A fitted model's guesses (not simulated directly).

ML WSSe (S side down) on a NbN(100) electrode; ML-r²SCAN+rVV10 with HSE06 band edges (remark: this method failed a lab check); electron barrier: 0.3 eV